Estimated by a model fitted to DFT

h-BN, Ta on B's site next to interstitial B
functional: estimated HSE06
binding energy (positive if they attract) (Ta_B(+2) + B_i(+2) → Ta_B–B_i(+4)): -1.56 eV

4H-SiC (P63mc), single Sn atom replacing C adjacent to the Mg-on-Si substitution
functional: ML-estimated HSE06
reaction energy gain for Mg_Si(-1) + Sn_C(0) → Mg_Si–Sn_C(-1): 1.25 eV

wurtzite AlN, complex of Ga at an Al site and a Co atom at an interstitial site
functional: ML-predicted HSE06
pair binding energy for a Fermi level at the conduction band's bottom: 0.37 eV

baddeleyite-type HfO2, Be_Hf-V_Hf pair
functional: estimated HSE06
stabilization energy of the pair in Be_Hf(-2) + v_Hf(-2) → Be_Hf–v_Hf(-4): 0.6 eV

β-Ga2O3 (C2/m), Mo_Ga-V_Ga complex
functional: ML-HSE06
binding energy (positive if they attract) (between neutral defects): 4.72 eV

alpha-Al2O3 (R-3c), Ge on Al's site next to P on O's site
functional: ML-HSE06
binding energy (positive if they attract) (between neutral defects): 4.03 eV

rutile GeO2 (P42/mnm), Ga on Ge's site next to Li on Ge's site
functional: surrogate HSE06
binding energy (positive if they attract) (between neutral defects): 1.06 eV

wurtzite GaN, antimony in place of one gallium atom next to a gallium interstitial
functional: estimated HSE06
binding energy (positive if they attract) (between neutral defects): 0.28 eV